# Properties predicted by machine learning for known or invented materials (not calculations)

[ML-r2SCAN with HSE06 band edges] H-terminated diamond(111)/ScNiGa2 interface (remark: this method failed a lab check): n-type barrier height = 4.65 eV
[ML-r2SCAN with HSE06 band edges] Ga2AsP(110)/TaPt3 interface (remark: this method failed a lab check): n-type barrier height = 1.03 eV
[ML-r2SCAN with HSE06 band edges] Si(111)/Fe2As interface (remark: this method failed a lab check): n-type barrier height = 0.41 eV
[ML-r2SCAN with HSE06 band edges] Si(001)/YCu2 interface (remark: this method failed a lab check): n-type barrier height = 0.17 eV
[ML-r2SCAN with HSE06 band edges] Si(001)/YPb3 interface, with segregated Ge (remark: this method failed a lab check): n-type barrier height = 0.17 eV
[ML-r2SCAN with HSE06 band edges] 6H-SiC(000-1)/RuGa interface (remark: this method failed a lab check): n-type barrier height = 1.61 eV
[ML-r2SCAN with HSE06 band edges] GaN(10-10)/LaPd5 interface (remark: this method failed a lab check): n-type barrier height = 1.31 eV
[ML-r2SCAN with HSE06 band edges] ScNi2Ga on Ge(110) (remark: this method failed a lab check): n-type barrier height = 0.38 eV
[ML-r2SCAN with HSE06 band edges] Si(110)/LaS interface (remark: this method failed a lab check): n-type barrier height = 0.68 eV
[ML-r2SCAN with HSE06 band edges] AlN(10-10)/NbSi2 interface (remark: this method failed a lab check): n-type barrier height = 2.32 eV
[ML-r2SCAN with HSE06 band edges] V2AlC on GaN(0001) (remark: this method failed a lab check): n-type barrier height = 0.58 eV
[ML-r2SCAN with HSE06 band edges] InGaAs2(001)/OsB2 interface (remark: this method failed a lab check): n-type barrier height = -0.14 eV
[ML-r2SCAN with HSE06 band edges] α-Ga2O3(11-20)/ZrRu interface (remark: this method failed a lab check): n-type barrier height = 0.37 eV
[ML-r2SCAN with HSE06 band edges] SiGe(001)/NiSb2 interface (remark: this method failed a lab check): n-type barrier height = 0.79 eV
[ML-r2SCAN with HSE06 band edges] c-BN(001)/TiRe interface (remark: this method failed a lab check): n-type barrier height = 3.35 eV
[ML-r2SCAN with HSE06 band edges] 4H-SiC(000-1)/NiP interface (remark: this method failed a lab check): n-type barrier height = 1.22 eV